# Machine-learning estimates for real and hypothetical materials (not calculations)

- glassy Sc$_{0.79}$Si$_{0.21}$O$_{1.42}$N$_{0.123}$: ML-r²SCAN+rVV10 (remark: a learned potential made the glass) formation energy per atom -3.44 eV per atom
- cubic In$_{7}$AlSb$_{8}$ (F$\bar{4}$3m, No. 216), Ag at an interstitial site: an ML model of the study of a defect (r²SCAN+rVV10, against HSE06's band edges) (remark: further charges may be stable) ΔH$_{f}$ of the defect at E$_{F}$ = E$_{VBM}$ + E$_{g}$/2 in its most favorable growth limit 0.89 eV
- monoclinic YAuO$_{3}$ (P2$_{1}$/m, No. 11): ML-r2SCAN estimated band gap 1.83 eV
- monoclinic KSbTeO$_{6}$(10$\bar{1}$) (P2$_{1}$/c, No. 14): ML-r2SCAN ionisation energy 6.43 eV
- CaSi2O5 (C2/c), (110) surface, from the bulk band edges: ML-HSE06 ionisation energy 8.57 eV
- rhombohedral KNi$_{2}$AlO$_{6}$ (R$\bar{3}$, No. 148), Zn substitutional on Ni: an ML model of the study of a defect (r²SCAN, against HSE06's band edges) (remark: further charges may be stable) ΔH$_{f}$ of the defect at E$_{F}$ = E$_{VBM}$ + E$_{g}$/2 in its most favorable growth limit 2.78 eV
- monoclinic Nb$_{2}$Re$_{2}$C$_{3}$(201) (C2/m, No. 12): ML-r2SCAN surface energy 2.11 J/m^2
- α-chromium, isolated Ge impurity: ML-r2SCAN dissolution energy from the elemental solute 0.01 eV